ML-HSE06 with spin–orbit coupling predicts that the interface of Cd₀.₃₁₂₅Hg₀.₆₈₇₅S with In₀.₈₇₅Al₀.₁₂₅As₀.₂₅P₀.₇₅ grown on InP(001) (remark: this method failed a lab check) has a VBO (Hg₀.₆₈₇₅Cd₀.₃₁₂₅S relative to In₀.₈₇₅Al₀.₁₂₅As₀.₂₅P₀.₇₅) of -0.34 eV.

ML-HSE06 with spin–orbit coupling gives In0.625Ga0.375As0.4375P0.5625/In0.25Ga0.75As on ZnTe(001) (remark: this method failed a lab check) a VBO (In₀.₆₂₅Ga₀.₃₇₅As₀.₄₃₇₅P₀.₅₆₂₅ relative to In₀.₂₅Ga₀.₇₅As) of -0.23 eV.

ML-HSE06 with spin–orbit coupling gives the interface of Ga₀.₇₅Al₀.₂₅As with AlP₀.₀₆₂₅As₀.₉₃₇₅ grown on InP(001) (remark: this method failed a lab check) a VBO (Al₀.₂₅Ga₀.₇₅As relative to AlAs₀.₉₃₇₅P₀.₀₆₂₅) of 0.45 eV.

ML-HSE06 with spin–orbit coupling gives the interface of zinc telluride with Al₀.₃₁₂₅Ga₀.₆₈₇₅As₀.₇₅Sb₀.₂₅ grown on InP(001) (remark: this method failed a lab check) a VBO (ZnTe relative to Al₀.₃₁₂₅Ga₀.₆₈₇₅As₀.₇₅Sb₀.₂₅) of -0.10 eV.

ML-HSE06 with spin–orbit coupling gives In0.5Al0.5As0.5625Sb0.4375/Al0.9375Ga0.0625Sb on InAs(001) (remark: this method failed a lab check) a VBO (In₀.₅Al₀.₅As₀.₅₆₂₅Sb₀.₄₃₇₅ relative to Al₀.₉₃₇₅Ga₀.₀₆₂₅Sb) of -0.16 eV.

ML-HSE06 with spin–orbit coupling predicts that the interface of Al₀.₁₈₇₅Ga₀.₈₁₂₅As₀.₅₆₂₅Sb₀.₄₃₇₅ with In₀.₁₈₇₅Al₀.₃₁₂₅Ga₀.₅As grown on GaAs(001) (remark: this method failed a lab check) has a VBO (Al₀.₁₈₇₅Ga₀.₈₁₂₅As₀.₅₆₂₅Sb₀.₄₃₇₅ relative to In₀.₁₈₇₅Al₀.₃₁₂₅Ga₀.₅As) of 0.61 eV.

ML-HSE06 with spin–orbit coupling predicts that the interface of In₀.₅₆₂₅Al₀.₃₇₅Ga₀.₀₆₂₅As with Ga₀.₃₇₅In₀.₆₂₅As grown on GaAs₀.₀₆₂₅Sb₀.₉₃₇₅(001) (remark: this method failed a lab check) has a VBO (In₀.₅₆₂₅Al₀.₃₇₅Ga₀.₀₆₂₅As relative to In₀.₆₂₅Ga₀.₃₇₅As) of -0.18 eV.

ML-HSE06 with spin–orbit coupling gives the interface of In₀.₁₂₅Al₀.₈₁₂₅Ga₀.₀₆₂₅As₀.₀₆₂₅P₀.₉₃₇₅ with Al₀.₇₅In₀.₂₅As grown on InP(110) (remark: this method failed a lab check) a VBO (In₀.₁₂₅Al₀.₈₁₂₅Ga₀.₀₆₂₅As₀.₀₆₂₅P₀.₉₃₇₅ relative to In₀.₂₅Al₀.₇₅As) of -0.24 eV.

ML-HSE06 with spin–orbit coupling gives the interface of Ga₀.₇₅In₀.₂₅Sb with Ga₀.₁₂₅Al₀.₈₇₅Sb grown on GaSb(001) (remark: this method failed a lab check) a VBO (In₀.₂₅Ga₀.₇₅Sb relative to Al₀.₈₇₅Ga₀.₁₂₅Sb) of 0.47 eV.

ML-HSE06 with spin–orbit coupling gives In0.1875Al0.8125Sb/In0.5Ga0.5As on GaAs(001) (remark: this method failed a lab check) a VBO (In₀.₁₈₇₅Al₀.₈₁₂₅Sb relative to In₀.₅Ga₀.₅As) of 0.70 eV.

ML-HSE06 with spin–orbit coupling predicts that the interface of In₀.₃₁₂₅Al₀.₆₈₇₅As₀.₃₁₂₅P₀.₆₈₇₅ with Ga₀.₀₆₂₅Al₀.₉₃₇₅P grown on InAs(110) (remark: this method failed a lab check) has a VBO (In₀.₃₁₂₅Al₀.₆₈₇₅As₀.₃₁₂₅P₀.₆₈₇₅ relative to Al₀.₉₃₇₅Ga₀.₀₆₂₅P) of 0.11 eV.

ML-HSE06 with spin–orbit coupling gives the interface of Ge₀.₅Si₀.₅ with Ge₀.₂₅Si₀.₇₅ grown on Ge(001) (remark: this method failed a lab check) a VBO (Si₀.₅Ge₀.₅ relative to Si₀.₇₅Ge₀.₂₅) of 0.11 eV.

ML-HSE06 with spin–orbit coupling predicts that the interface of Mg₀.₅Hg₀.₅Te with cadmium telluride grown on Cd₀.₃₇₅Mg₀.₆₂₅Te(110) (remark: this method failed a lab check) has a VBO (Hg₀.₅Mg₀.₅Te relative to CdTe) of -0.07 eV.

ML-HSE06 with spin–orbit coupling predicts that the interface of Ga₀.₅In₀.₅As with In₀.₄₃₇₅Al₀.₅Ga₀.₀₆₂₅As₀.₂₅Sb₀.₇₅ grown on GaSb(001) (remark: this method failed a lab check) has a VBO (In₀.₅Ga₀.₅As relative to In₀.₄₃₇₅Al₀.₅Ga₀.₀₆₂₅As₀.₂₅Sb₀.₇₅) of -0.17 eV.

ML-HSE06 with spin–orbit coupling gives the interface of aluminum phosphide with Ga₀.₃₁₂₅Al₀.₆₈₇₅P grown on GaAs(001) (remark: this method failed a lab check) a VBO (AlP relative to Al₀.₆₈₇₅Ga₀.₃₁₂₅P) of -0.20 eV.

ML-HSE06 with spin–orbit coupling predicts that In0.5Ga0.5As0.25P0.75/InP on InP(110) (remark: this method failed a lab check) has a VBO (In₀.₅Ga₀.₅As₀.₂₅P₀.₇₅ relative to InP) of 0.24 eV.

ML-HSE06 with spin–orbit coupling predicts that GaAs0.1875P0.8125/In0.3125Al0.6875As0.125P0.875 on GaAs(001) (remark: this method failed a lab check) has a VBO (GaAs₀.₁₈₇₅P₀.₈₁₂₅ relative to In₀.₃₁₂₅Al₀.₆₈₇₅As₀.₁₂₅P₀.₈₇₅) of 0.52 eV.

ML-HSE06 with spin–orbit coupling predicts that the interface of Al₀.₈₁₂₅Ga₀.₁₈₇₅As₀.₆₂₅Sb₀.₃₇₅ with gallium arsenide grown on In₀.₃₇₅Ga₀.₆₂₅As(001) (remark: this method failed a lab check) has a VBO (Al₀.₈₁₂₅Ga₀.₁₈₇₅As₀.₆₂₅Sb₀.₃₇₅ relative to GaAs) of -0.11 eV.

ML-HSE06 with spin–orbit coupling gives the interface of ZnTe₀.₇₅Se₀.₂₅ with GaSb₀.₉₃₇₅As₀.₀₆₂₅ grown on ZnSe₀.₂₅Te₀.₇₅(001) (remark: this method failed a lab check) a VBO (ZnSe₀.₂₅Te₀.₇₅ relative to GaAs₀.₀₆₂₅Sb₀.₉₃₇₅) of -0.91 eV.

ML-HSE06 with spin–orbit coupling gives the interface of gallium antimonide with Al₀.₅₆₂₅Ga₀.₄₃₇₅P₀.₁₈₇₅Sb₀.₈₁₂₅ grown on In₀.₈₇₅Al₀.₁₂₅As(001) (remark: this method failed a lab check) a VBO (GaSb relative to Al₀.₅₆₂₅Ga₀.₄₃₇₅P₀.₁₈₇₅Sb₀.₈₁₂₅) of 0.42 eV.

ML-HSE06 with spin–orbit coupling gives MgTe/Hg0.0625Cd0.9375Te on InSb(110) (remark: this method failed a lab check) a VBO (MgTe relative to Hg₀.₀₆₂₅Cd₀.₉₃₇₅Te) of -0.76 eV.

ML-HSE06 with spin–orbit coupling gives the interface of Ga₀.₂₅Al₀.₇₅As with In₀.₂₅Ga₀.₇₅As₀.₄₃₇₅P₀.₅₆₂₅ grown on GaAs(110) (remark: this method failed a lab check) a VBO (Al₀.₇₅Ga₀.₂₅As relative to In₀.₂₅Ga₀.₇₅As₀.₄₃₇₅P₀.₅₆₂₅) of -0.20 eV.

ML-HSE06 with spin–orbit coupling predicts that the interface of zinc selenide with In₀.₃₁₂₅Al₀.₆₈₇₅As₀.₆₂₅P₀.₃₇₅ grown on GaAs(001) (remark: this method failed a lab check) has a VBO (ZnSe relative to In₀.₃₁₂₅Al₀.₆₈₇₅As₀.₆₂₅P₀.₃₇₅) of -0.50 eV.

ML-HSE06 with spin–orbit coupling gives the interface of Ge₀.₇₈₁₂₅Si₀.₂₁₈₇₅ with Ga₀.₇₅In₀.₂₅As grown on In₀.₃₁₂₅Ga₀.₆₈₇₅As(110) (remark: this method failed a lab check) a VBO (Si₀.₂₁₈₇₅Ge₀.₇₈₁₂₅ relative to In₀.₂₅Ga₀.₇₅As) of 0.49 eV.